Output of a DFT surrogate for known or invented materials

HfZrC in C2/m | ML-r2SCAN | ρ(300 K) 30 micro-ohm cm
Al7Ce2Fe2GeTi in P-6m2 | ML-PBEsol | ρ(300 K) 91 micro-ohm cm
AgGe2 in P-3m1 | ML-r2SCAN | ρ(300 K) 14 micro-ohm cm
Ga6TbZr in P4/mmm | ML-PBEsol | ρ(300 K) 15 micro-ohm cm
Y2Pd3AgGe4 in C2/m | ML-r2SCAN | ρ(300 K) 27 micro-ohm cm
Ca3GePt4Sn2 in P3m1 | ML-PBEsol + spin-orbit coupling | ρ(300 K) 31 micro-ohm cm
Cr5Fe5Pd2 in Pmm2 | ML-r2SCAN | ρ(300 K) 46 micro-ohm cm
CrPd3 in I4/mmm | ML-r2SCAN | ρ(300 K) 33 micro-ohm cm